Estimates from a network trained on simulations (not first-principles results).

Within ML-r²SCAN, triclinic K₂Mo₄O₁₃ is found to have a valence-band hole effective mass of 11.1 m_0.
C₁₆H₁₀ClP₃O₂Zn (P2₁/m) was studied in ML-r2SCAN+rVV10, where its valence-band hole effective mass equals 5.6 m_0.
Within ML-r2SCAN+rVV10, BaSrC₉N₁₃F (P3m1) is found to have a valence-band hole effective mass of 10.9 m_0.
Within ML-r2SCAN+rVV10, Cs₅CuBr₄ (I4/mmm) is found to have a valence-band hole effective mass of 1.44 m_0.